Wherever a method is named below, the value is a machine-learned estimate of what it would give, not a calculation or measurement. Some random noise has been added.

This section concerns an interface holding S at 3.3 atoms per nm² between NiAl(110) and HfN(001) (remark: not checked against measurements), whose relaxed separation energy per unit area in surrogate r2SCAN is 1.0 J/m2.
With the surrogate HSE06 functional, the association energy for neutral defects (> 0 is attractive) for Re substituting for Ge adjacent to Sb substituting for Ge in zinc blende Si$_{0.5}$Ge$_{0.5}$ (ordered mixed crystal) works out to 1.3 eV.
Our surrogate HSE06 estimate of the stepwise interstitial binding energy for interstitial Au trapped by a vacancy whose nearest neighbours include two B in diamond cubic Si (Fd-3m) (remark: all defects neutral) is 5.4 eV.
Based on surrogate r2SCAN, the dopant segregation energy for interstitial S at the plane of contact between Ta and Si(100) (remark: an idealized interface) is estimated at about -2.3 eV.
Result for molybdenum-site lanthanum complexed with an interstitial nitrogen atom in molybdenite (molybdenum disulfide) (P63/mmc, No. 194), surrogate HSE06 level, binding energy E_b (positive if bound) for neutral defects: 1.9 eV.
Surrogate HSE06 interstitial-to-cluster binding energy for a dopant-vacancy complex of composition P3V in diamond cubic Si (Fd-3m) with one Cr atom in an interstitial position attached (remark: all defects neutral): about 2.9 eV.
